# Estimates from a network trained on simulations for real and hypothetical materials (not calculations)

Compound & Symmetry & Theory & Result \\
\hline
PbIn2S4 & Fd-3m & ML-r2SCAN & m$_e$* 0.44 m_0 \\
ZrNiRu$_8$Rh$_8$ & Cmmm & ML-r2SCAN & bulk elastic modulus 287 GPa \\